ML estimates for possibly hypothetical materials (not first-principles results):

| Compound | Symmetry | Method | Remark | Highest optical phonon frequency at Γ [cm-1] |
|---|---|---|---|---|
| Sc4Sb3As | P-43m | ML-r2SCAN+rVV10 | without LO-TO splitting | 250 |
| rhombohedral LiBiTeSe | R3m | ML-r2SCAN+rVV10 | without LO-TO splitting | 237 |
| cubic HfPo3O8 | Ia-3 | ML-HSE06 | without LO-TO splitting | 758 |
| rhombohedral Na3Cu3P2 | R-3m | ML-r2SCAN | without LO-TO splitting | 376 |
| tetragonal SnPm2O4 | P42/mbc | ML-r2SCAN | without LO-TO splitting | 596 |
| orthorhombic CAsN3 | I212121 | ML-HSE06 | without LO-TO splitting | 2419 |
| tetragonal NdEuScO6 | P42nm | ML-r2SCAN | without LO-TO splitting | 752 |
| TaTi2Ag3O7 | P42/mnm | ML-r2SCAN | without LO-TO splitting | 773 |
| orthorhombic AgMgBiTe3 | C2221 | ML-r2SCAN | without LO-TO splitting | 247 |
| K2Sn4TeCl8 | I4/m | ML-HSEsol | without LO-TO splitting | 249 |
| triclinic C15H9NO6 | P-1 | ML-HSE06 | without LO-TO splitting | 3259 |
| Rb2Sn4SeBr8 | I4/m | ML-HSEsol | without LO-TO splitting | 190 |
| Ga7AlSb8 | F-43m | ML-r2SCAN+rVV10 | without LO-TO splitting | 313 |
| hexagonal Gd3NiInS7 | P63 | ML-r2SCAN | without LO-TO splitting | 364 |
| Nb4Al6Ni6Hg9Se34 | R3 | ML-r2SCAN+rVV10 | without LO-TO splitting | 407 |
| rhombohedral YSc3C3 | R3c | ML-r2SCAN | without LO-TO splitting | 606 |
| monoclinic Mg2Ni3O8 | C2/m | ML-r2SCAN+U | without LO-TO splitting | 715 |
| monoclinic Li15Ga2Rh3S6O9 | C2/c | ML-r2SCAN | without LO-TO splitting | 751 |
| monoclinic Cr14VS20 | C2/m | ML-r2SCAN | without LO-TO splitting | 375 |
| Sr2Zr3O8 | C2/m | ML-r2SCAN | without LO-TO splitting | 651 |
| triclinic Ba4TiN4 | P-1 | ML-r2SCAN | without LO-TO splitting | 681 |
| rhombohedral BaAlBO4 | R3 | ML-r2SCANh | without LO-TO splitting | 1150 |
| FeGeVO5 | P-1 | ML-r2SCAN+U | without LO-TO splitting | 829 |
| orthorhombic La2BeO4 | Pnma | ML-r2SCAN | without LO-TO splitting | 931 |
| orthorhombic dicalcium cuprate | Immm | ML-PBEsol+U | without LO-TO splitting | 576 |
| AmSnTeSe | R3m | ML-HSE06+D3 | without LO-TO splitting | 139 |
| monoclinic SrBTaO5 | C2/c | ML-r2SCAN | without LO-TO splitting | 1068 |
| monoclinic PuVO3 | P21/c | ML-r2SCAN+U | without LO-TO splitting | 630 |
| tetragonal RhIn2 | I4/mcm | ML-r2SCAN | without LO-TO splitting | 205 |
| monoclinic Rb2TiCl4F2 | C2/m | ML-r2SCANh | without LO-TO splitting | 597 |
| monoclinic RbHS2O7 | P21/c | ML-r2SCANh | without LO-TO splitting | 2804 |
| Sn2GeAs4 | C2/m | ML-r2SCAN | without LO-TO splitting | 252 |